* monolayer PtTe2 on PdBi2: ML-r²SCAN+rVV10 with HSE06 band edges (remark: this method failed a lab check) Schottky barrier height for electrons 0.54 eV
* Ag2ScAlSe4 (Pmn21): ML-r²SCAN and r²SCAN+rVV10 ε_inf 6.25
* monoclinic Ge2SeS (010) (P21/c): ML-r²SCAN+rVV10 ionization energy 5.08 eV
* largely disordered BaPt on amorphous ZrO2 with 2 O/nm² between them: ML-r²SCAN (remark: a learned potential made the glass) unrelaxed W_ad 2.85 J/m2
* monoclinic La4TeMo3Rh4O24 (P21/m): ML-r²SCAN+U static dielectric constant κ 16.8
* tetragonal As9Si (P42/m): ML-HSE06 estimated electronic band gap 1.43 eV
* YOF (0001) [R-3m]/NaI (100) [Fm-3m]: ML-r²SCAN+rVV10 (remark: this method failed a lab check) interface separation energy 0.27 J/m2
* Hf (0001) in contact with wolframite-type MgWO4 (010): ML-r²SCAN+rVV10 with HSE06 band edges Schottky barrier height for electrons 0.50 eV
* tetragonal Cu2NaGeSe4 (I-42m): ML-r²SCAN+rVV10 compression modulus 50.4 GPa
* orthorhombic Zn2Ca2Sr (131) (Cmmm): ML-r²SCAN work function φ 2.88 eV
* tetragonal PbCaLi2F8 (I-4): ML-r²SCAN hole mass 14.4 m_e
* orthorhombic HfAc2S5 (Pnma): ML-r²SCAN+rVV10 estimated electronic band gap 1.71 eV